| crystal | symmetry | case | method | remark | result |
|---|---|---|---|---|---|
| solid solution of strontium in silver at a temperature of 900 K | - | - | ML-r2SCAN meta-GGA | - | free energy change per solute atom on segregation from the bulk to grain boundaries -0.83 eV |
| rhombohedral Bi3As(0001) | R3m | - | ML-RPBE | - | adsorption energy of atomic hydrogen at the GGA-RPBE level 0.64 eV |
| rhombohedral Ni2Ti4O(11-23) | R3m | - | ML-r2SCAN meta-GGA | - | surface energy 2.16 J/m^2 |
| Ta (110) coating on Ga2O3 (100) (β-gallia type) | - | - | ML-r²SCAN+rVV10 with HSE06 band edges | - | Schottky barrier height for electrons 0.18 eV |
| solid solution of selenium in palladium at a temperature of 600 K | - | - | ML-r2SCAN meta-GGA | - | free energy change per solute atom on segregation from the bulk to grain boundaries -0.73 eV |
| HgMnTeO6 | P312 | - | ML-r²SCAN+U | - | average electron effective mass 0.37 m_e |
| non-crystalline silicon hafnium oxynitride (Si0.63Hf0.37O1.333N0.444) | - | - | ML-r²SCAN with HSE06's shift | a learned potential made the glass; this method failed a lab check | estimated E_Tauc 4.56 eV |
| non-crystalline Si0.87Ta0.13O2.06 | - | - | ML-r2SCAN meta-GGA | a learned potential made the glass | ε(0) 4.73 |
| Fe2IrO5 | P-1 | (101) surface | ML-r2SCAN meta-GGA | - | surface energy 1.22 J/m^2 |
| hexagonal Ti4MgC2N3(11-24) | P6_3/mmc | - | ML-r2SCAN meta-GGA | - | work function Φ 3.68 eV |
| trigonal AgKTeCl6(0001) | P312 | - | ML-r²SCAN+rVV10 | - | E_vac − E_VBM 6.28 eV |
| rhombohedral CdBSbS | R3m | Cd/B site exchange, charge: 0 | ML-r²SCAN+rVV10 | - | swap energy ΔE_swap for two nearby atoms 2.59 eV |